ML estimates for known or invented materials (not simulated directly)

Task: estimate the ML-r²SCAN result for the barium ruthenium silicide Ba<sub>5</sub>Ru<sub>18</sub>Si<sub>13</sub> (space group P-62m).
Answer: Θ<sub>D</sub> 362 K

Q: What does ML-r²SCAN give for UAs (uranium arsenide) (space group P6<sub>3</sub>/mmc)?
A: The Θ<sub>D</sub> is 242 K.

Task: estimate the ML-r²SCAN result for the Ti-Nb-Ru compound Ti<sub>5</sub>NbRu<sub>6</sub> (space group Immm).
Answer: Θ<sub>D</sub> 485 K

Q: What does ML-r2SCAN+U give for the titanium vanadium lead oxide Ti<sub>2</sub>V<sub>9</sub>Pb<sub>2</sub>O<sub>24</sub> (space group C2/m)?
A: The Θ<sub>D</sub> is 441 K.

Q: What does ML-r²SCAN give for the nickel palladium arsenide NiPd<sub>3</sub>As<sub>8</sub> (space group R-3)?
A: The Θ<sub>D</sub> is 375 K.

Q: What does ML-r2SCAN+U give for the indium thallium oxide InTlO<sub>3</sub> (space group Pnma)?
A: The Θ<sub>D</sub> is 354 K.

Q: What does ML-r²SCAN give for ZrH<sub>3</sub> (zirconium trihydride) (space group Pmmn)?
A: The Θ<sub>D</sub> is 619 K.

Task: estimate the ML-r²SCAN result for SrHfNbIr2 (space group I-4m2).
Answer: Θ<sub>D</sub> 244 K

Task: estimate the ML-r²SCAN result for the tantalum germanide TaGe<sub>4</sub> (space group I4/mmm).
Answer: Θ<sub>D</sub> 354 K

Task: estimate the ML-r²SCAN result for the Ta-Mo compound Ta<sub>3</sub>Mo (space group Cmmm).
Answer: Θ<sub>D</sub> 263 K

Q: What does ML-r²SCAN give for Rh<sub>2</sub>Pt<sub>5</sub>Ni<sub>4</sub>Y<sub>6</sub>Na<sub>3</sub> (space group Fmm2)?
A: The Θ<sub>D</sub> is 242 K.

Q: What does ML-r2SCAN+rVV10 give for BaCa2LaTe4 (space group P2/m)?
A: The Θ<sub>D</sub> is 221 K.

Task: estimate the ML-r²SCAN result for Er2Rh3Ga (space group R-3m).
Answer: Θ<sub>D</sub> 288 K

Q: What does ML-r²SCAN give for the Sc-Pd-Mg-Al compound ScPdMgAl (space group Im-3m)?
A: The Θ<sub>D</sub> is 391 K.

Q: What does ML-r²SCAN give for the Ca-Ni compound Ca<sub>2</sub>Ni (space group Im-3)?
A: The Θ<sub>D</sub> is 254 K.

Task: estimate the ML-r²SCAN result for the Al-W compound Al<sub>3</sub>W (space group P4/mmm).
Answer: Θ<sub>D</sub> 462 K

Q: What does ML-r²SCAN give for the Y-Pd compound Y<sub>2</sub>Pd (space group C2/m)?
A: The Θ<sub>D</sub> is 233 K.

Q: What does ML-r²SCAN give for LaYTi2S6 (space group P-62m)?
A: The Θ<sub>D</sub> is 367 K.

Task: estimate the ML-r²SCAN result for TaY<sub>4</sub>Te<sub>3</sub>Se<sub>2</sub> (space group I-4m2).
Answer: Θ<sub>D</sub> 264 K

Q: What does ML-r²SCAN give for Pd<sub>2</sub>IrCoMg<sub>2</sub>LaSr (space group P1)?
A: The Θ<sub>D</sub> is 231 K.

Q: What does ML-r²SCAN give for the indium sulfide In<sub>4</sub>S<sub>3</sub> (space group C2/m)?
A: The Θ<sub>D</sub> is 199 K.

Q: What does ML-r²SCAN give for AgAu6Bi (space group P4/mmm)?
A: The Θ<sub>D</sub> is 123 K.

Task: estimate the ML-r2SCAN+rVV10 result for Ti<sub>3</sub>SeS<sub>8</sub> (space group R-3m).
Answer: Θ<sub>D</sub> 307 K

Task: estimate the ML-r²SCAN result for the Mg-Ag-Zr compound MgAg<sub>5</sub>Zr<sub>2</sub> (space group I4/mmm).
Answer: Θ<sub>D</sub> 251 K

Task: estimate the ML-r²SCAN result for the lanthanum niobium oxide La<sub>3</sub>NbO<sub>7</sub> (space group Cmmm).
Answer: Θ<sub>D</sub> 449 K

Q: What does ML-r2SCAN+U give for CuZn<sub>2</sub>La<sub>2</sub>SrO<sub>8</sub> (space group P-42m)?
A: The Θ<sub>D</sub> is 458 K.

Task: estimate the ML-r²SCAN result for the Mg-In-Au compound Mg<sub>4</sub>InAu (space group P6<sub>3</sub>/m).
Answer: Θ<sub>D</sub> 239 K

Q: What does ML-r²SCAN give for the calcium cobalt nickel germanide Ca<sub>2</sub>CoNi<sub>3</sub>Ge<sub>4</sub> (space group P-4m2)?
A: The Θ<sub>D</sub> is 366 K.

Q: What does ML-r²SCAN give for the Gd-Au-Al compound GdAu<sub>4</sub>Al<sub>2</sub> (space group Cmmm)?
A: The Θ<sub>D</sub> is 208 K.

Task: estimate the ML-r²SCAN result for the Sc-Cu-Ga compound Sc<sub>2</sub>CuGa<sub>3</sub> (space group Fmmm).
Answer: Θ<sub>D</sub> 424 K

Task: estimate the ML-r2SCAN+U result for ordered Ca<sub>2</sub>Ta<sub>0.5</sub>Nb<sub>0.5</sub>CrO<sub>6</sub> (space group P2<sub>1</sub>/c).
Answer: Θ<sub>D</sub> 663 K

Task: estimate the ML-r²SCAN result for ZnNbSe2 (space group P-6m2).
Answer: Θ<sub>D</sub> 257 K